A fitted model's guesses (not simulated directly).

ScNi2(110)/trigonal La2O3(0001) junction by ML-r2SCAN+rVV10 (remark: this method failed a lab check) → work of separation (WoS) 1.9 J m-2
AlNaSeS in Cc by ML-HSE06 → electronic part of the relative permittivity (ε_el) 3.9
amorphous Co72Si7B21 by ML-r2SCAN (remark: a learned potential made the glass) → density 8.0 g cm⁻³
monolayer WSi2N4 on HfN(100) by ML-r2SCAN+rVV10 with HSE06 band edges (remark: this method failed a lab check) → n-type SBH 0.0 eV
TiMoGe in Pnma, (210) surface by an ML model of the study of adsorption in HSE06 (starting from r2SCAN's structures) → ΔE_ads(CO) at the HSE06 level -2.2 eV
Co2Ba2HF7 in P21/m by ML-r2SCAN+U → predicted bandgap energy 3.7 eV
Rb2GeI2Br2 in I4/mmm by ML-HSE06 → predicted bandgap energy 1.9 eV
Lu5Si3 on Si(001), with segregated Al by ML-r2SCAN with HSE06 band edges (remark: this method failed a lab check) → n-type SBH 0.2 eV
Mo3TiHf2O15 in I-4 by ML-r2SCAN+rVV10 → predicted bandgap energy 3.0 eV
MnRbSb in P4/nmm by ML-r2SCAN+rVV10 and PBEsol+U → electronic part of the relative permittivity (ε_el) 8
SrNb2O6(101) grown on Bi2Sn2O7(110) by ML-r2SCAN+rVV10 with HSE06 band edges → VBO (SrNb2O6 relative to Bi2Sn2O7) -0.7 eV
ordered In0.75Ga0.25P in I-42m by ML-r2SCANh → predicted bandgap energy 1.7 eV